Estimates from a network trained on simulations for possibly hypothetical materials.

compound, symmetry, case, method, remark, result
MgCu2SiS4, Pmn2_1, "F at the S position, growth conditions most conducive to defect formation", ML-r2SCAN with HSE06 band edges, further charges may be stable, "defect formation energy ΔH_D,q (q = -1, E_F = E_V) 4.23 eV"
C12H12HgF2N2, P-1, -, ML-r2SCAN+rVV10, -, crystallographic density D_x 2.47 g/cm^3
CuPd(110) on MoSi2(110) (molybdenum disilicide structure), -, -, ML-r2SCAN+rVV10, this method failed a lab check, θ_c 23 °
In9Fe2, P2/m, -, ML-r²SCAN, -, imaginary part of the interband dielectric function at 1 eV 53.4
KLi3As4O12, P1, -, ML-r2SCAN+SOC, -, spin-orbit-induced spin splitting in the conduction band 0.0 meV
Ba9Si2IrO7, P2_12_12_1, -, ML-r²SCAN, -, phonon cutoff frequency 607 1/cm
RaIn2Si3O10, P21/m, -, ML-r²SCAN, -, frequency ω of the strongest infrared-active mode 954 1/cm
Mg2SrN2, P-3m1, -, ML-r²SCAN, -, lattice vibrational free energy at 600 K -55 meV atom⁻¹